Crystal  Space group  Case  Method  Remark  Result
As2 Cd1 O8 Pt1  C2/m, no. 12  -  ML-r²SCAN  -  hole mass 2.45 mₑ
amorphous SiO2/HfO2 with a mixed-oxide dipole layer (75% Be, 25% Y)  -  -  ML-r²SCAN  a learned potential made the glass; this method failed a lab check; the HfO2 is largely crystalline  threshold-voltage change (ΔV_TH) -0.070 V
zirconium  P6_3/mmc, no. 194  isolated Mn solute atom  ML-r²SCAN  -  solution energy relative to the elemental solute 0.36 eV
fcc Co (100) grown on hexagonal PtSb (10-10)  -  -  ML-r2SCAN+rVV10  this method failed a lab check  interface separation energy 2.28 J m-2